Estimated by a model fitted to DFT

Zr5Te4 (110) on V2MoO8 (010) by ML-r²SCAN+rVV10 (remark: this method failed a lab check: work of separation) => interfacial work of separation 3 J m-2
W2B (101) on CrB4 (100) by ML-r²SCAN+rVV10 => interfacial work of separation 5.3 J m-2
LuMg (110) on hexagonal GaN (11-20) by ML-r²SCAN+rVV10 (remark: this method failed a lab check: work of separation) => interfacial work of separation 2.7 J m-2
Al (111) on Dy (10-10) by ML-r²SCAN+rVV10 => interfacial work of separation 2.3 J m-2
LaS (100) on Mo3Si (110) by ML-r²SCAN+rVV10 => interfacial work of separation 2.5 J m-2
Zr (10-10) on LaRh (001) by ML-r²SCAN+rVV10 => interfacial work of separation 2.8 J m-2
ScS (100) on La2SiO5 (100) by ML-r²SCAN+rVV10 (remark: this method failed a lab check: work of separation) => interfacial work of separation 1 J m-2
NbGe2 (10-10) on LaSb (100) by ML-r²SCAN+rVV10 => interfacial work of separation 1.5 J m-2
F-43m ScNiSb(110) on I4/mmm Pr2O2Te(103) by ML-r²SCAN+rVV10 => interfacial work of separation 1.2 J m-2
AlSb (110) on CdGeAs2 (101) by ML-r²SCAN+rVV10 => interfacial work of separation 0.8 J m-2
Fdd2 Ba3P4(010) on P-3m1 SrZn2P2(10-11) by ML-r²SCAN+rVV10 => interfacial work of separation 0.7 J m-2
PdTe (10-11) on TaSi2 (10-11) by ML-r²SCAN+rVV10 => interfacial work of separation 2.1 J m-2
TiAl (101) deposited on Si-terminated La2SiO5 (010) by ML-r²SCAN+rVV10 (remark: this method failed a lab check: a work of adhesion's change between two substrates) => interfacial work of separation 1.2 J m-2
NiAl (110) deposited on polar orthorhombic hafnia-type ZrO2 (110) by ML-r²SCAN+rVV10 (remark: this method failed a lab check: a work of adhesion's change between two substrates) => interfacial work of separation 1.7 J m-2
HfB2 (11-20) on ScPt3 (100) by ML-r²SCAN+rVV10 => interfacial work of separation 4.6 J m-2
Pnnm Pd2B(101) on P63/mmc Re(10-11) by ML-r²SCAN+rVV10 => interfacial work of separation 4.7 J m-2
AlGaN2 (100) [wurtzite (11-20)] on Ba3W2O9 (11-20) by ML-r²SCAN+rVV10 => interfacial work of separation 0.8 J m-2
NbIr (110) on ZrRh3 (110) by ML-r²SCAN+rVV10 => interfacial work of separation 5.1 J m-2
Pd2Si (10-10) on Ti3Se4 (10-10) by ML-r²SCAN+rVV10 => interfacial work of separation 1.8 J m-2
ZrTe2 (0001) on TiSi2 (021) [Cmcm] by ML-r²SCAN+rVV10 => interfacial work of separation 0.5 J m-2
YbIn (110) on ZnSiN2 (010) by ML-r²SCAN+rVV10 (remark: this method failed a lab check: work of separation) => interfacial work of separation 1.8 J m-2
P63/mcm Hf5Si3(0001) on P63mc Ru7B3(0001) by ML-r²SCAN+rVV10 => interfacial work of separation 5.7 J m-2
Al (100) on Ag2SO4 (011) by ML-r²SCAN+rVV10 (remark: this method failed a lab check: work of separation) => interfacial work of separation 1.6 J m-2
FeNi (001) on Pb (111) by ML-r²SCAN+rVV10 => interfacial work of separation 2.3 J m-2
FePd (101) on Pr2O2Te (103) by ML-r²SCAN+rVV10 (remark: this method failed a lab check: work of separation) => interfacial work of separation 1.5 J m-2
K2S3 (100) on K2Se3 (100) by ML-r²SCAN+rVV10 => interfacial work of separation 0.7 J m-2
HfTe2 (0001) on Mn2Au (001) by ML-r²SCAN+rVV10 => interfacial work of separation 1.2 J m-2
P63/mmc Cr2AlC(0001) on P63/mmc Li3As(10-10) by ML-r²SCAN+rVV10 (remark: this method failed a lab check: work of separation) => interfacial work of separation 1.7 J m-2
CoAl (100) on PdAs2 (100) by ML-r²SCAN+rVV10 => interfacial work of separation 3.5 J m-2
I-42d ZnCN2(110) on Pm-3m Ca3SnO(110) by ML-r²SCAN+rVV10 => interfacial work of separation 1.2 J m-2
Nb3B2 (100) on Cu2GeTe3 (010) by ML-r²SCAN+rVV10 => interfacial work of separation 3 J m-2
WS2 (0001) on AgCuS (001) by ML-r²SCAN+rVV10 => interfacial work of separation 0.4 J m-2